Output of a DFT surrogate (not first-principles results):

non-crystalline GeO$_2$-Li$_2$O (molar ratio 81:19) | ML-r²SCAN+rVV10 (remark: a learned potential made the glass) | Young's modulus E: 65 GPa
ErVIr6 (P4/mmm), (221) surface | ML-DFT (r2SCAN) | surface energy: 2.47 J m⁻²
Hf5Sn3 on SiGe(110) | ML-r²SCAN with HSE06 band edges (remark: this method failed a lab check) | n-SBH: 0.59 eV
junction between β-(In$_x$Ga$_{1-x}$)$_2$O$_3$ (x = 0.25) and β-Al$_{0.25}$In$_{0.25}$Ga$_{1.5}$O$_3$, coherently strained to (010)-oriented β-Ga$_2$O$_3$ | an ML model of a dielectric-dependent hybrid+SOC (remark: this method failed a lab check) | valence-band offset (β-In$_{0.5}$Ga$_{1.5}$O$_3$ minus β-Al$_{0.25}$In$_{0.25}$Ga$_{1.5}$O$_3$): 0.03 eV
orthorhombic In$_7$V$_3$Te$_{24}$Se$_{10}$ (#29) | ML-r²SCAN+rVV10 | shear modulus G: 12.4 GPa
amorphous Si69Ge9Te22 | ML-r²SCAN with HSE06's shift (remark: a learned potential made the glass; this method failed a lab check) | estimated Tauc gap: 0.95 eV
tetragonal Sn$_2$Ni$_9$La(0 0 1) slab (#141) | ML-BEEF-vdW, on RPBE's structures | ΔE$_{ads}$ of H* (DFT, BEEF-vdW): -0.60 eV
non-crystalline In$_2$O$_3$-HfO$_2$ (molar ratio 92.3:7.7) | ML-r²SCAN+rVV10 (remark: a learned potential made the glass) | Young's modulus E: 111 GPa
amorphous Al68Si32 oxynitride with 14% N | ML-r²SCAN+rVV10 (remark: a learned potential made the glass) | Young's modulus E: 143 GPa
rhombohedral Al$_7$Ca$_3$O$_{13}$I (#161) | ML-hybrid DFT (HSE06) | high-frequency dielectric constant: 2.78
orthorhombic Nb$_2$Ag$_4$Sr(1 3 1) slab (#65) | ML-DFT (r2SCAN) | E$_{vac}$ − E$_F$: 3.72 eV
monoclinic Ru$_8$HgNd$_7$O$_{24}$(0 0 1) slab (#6) | ML-DFT (r2SCAN) | surface energy: 1.39 J m⁻²